Machine-learning estimates, not calculations

diamond (C), F–O complex (F_{C}–O_{i}) | surrogate HSE06 hybrid DFT | binding energy E_b for neutral pair from neutral constituents (isolated defects minus complex) 4.9 eV
α-quartz SiO2, Li–Cu complex (Li_{Si}–Cu_{i}) | ML-HSE06 hybrid DFT | binding energy E_b for (Li_{Si}-Cu_{i})^{2+} formed from Li_{Si}^{+} + Cu_{i}^{+} (isolated defects minus complex) 2.02 eV
α-Al2O3 [R-3c], Sc on Al's site next to interstitial vanadium (V, which isn't a vacancy) | ML-predicted HSE06 hybrid DFT | binding energy E_b for p-type limit, E_F = E_v (isolated defects minus complex) 0.02 eV
bcc Mo [Im-3m], diffusion of Mo-site F via Mo vacancies | ML-estimated r2SCAN meta-GGA | migration barrier 1.19 eV
zinc-blende SiGe [F-43m], In on Ge's site next to interstitial H, an ordered alloy | ML-HSE06 hybrid DFT (remark: shallow levels aren't counted) | ε(0/2-) − E_v 0.99 eV
diamond cubic Si, Co–N complex (Co_{i}–N_{i}) | ML-HSE06 hybrid DFT (remark: shallow levels aren't counted) | ε(+/0) − E_v 0.19 eV
2H-WS2, Ti–Li complex (Ti_{W}–Li_{i}) | estimated HSE06 hybrid DFT | binding energy E_b for (Ti_{W}-Li_{i})^{0} formed from Ti_{W}^{-} + Li_{i}^{+} (isolated defects minus complex) 0.58 eV
rocksalt TiN [Fm-3m], diffusion of N-site Hf via N vacancies | surrogate r2SCAN meta-GGA | migration barrier 3.79 eV
hexagonal La2O3 [P-3m1], I_{i} diffusion, q = -1 | surrogate HSE06 hybrid DFT | migration barrier 0.86 eV
zincblende GaAs [F-43m], diffusion of Ga-site Nb via Ga vacancies, q = -1 | ML-HSE06 hybrid DFT | migration barrier 2.08 eV
wurtzite ZnO [P63mc], Al_{i} diffusion, q = +1 | surrogate HSE06 hybrid DFT | migration barrier 1.11 eV
HfZrO4 [Pc], Te on O's site next to interstitial Li, an ordered alloy | surrogate HSE06 hybrid DFT (remark: shallow levels aren't counted) | ε(5+/3+) − E_v 1.17 eV
c-In2O3, Br–Ga complex (Br_{O}–Ga_{O}) | surrogate HSE06 hybrid DFT | binding energy E_b for neutral pair from neutral constituents (isolated defects minus complex) 1.26 eV
zincblende GaP [F-43m], Ag–K complex (Ag_{Ga}–K_{i}) | estimated HSE06 hybrid DFT | binding energy E_b for n-type limit, E_F = E_c (isolated defects minus complex) 0.99 eV
zinc-blende InP [F-43m], Ge on In's site next to Se on P's site | ML-HSE06 hybrid DFT (remark: shallow levels aren't counted) | ε(2+/0) − E_v 1.28 eV
Si2N2O [Cmc21], Mo–N complex (Mo_{Si}–N_{O}) | estimated HSE06 hybrid DFT (remark: shallow levels aren't counted) | ε(-/2-) − E_v 5.86 eV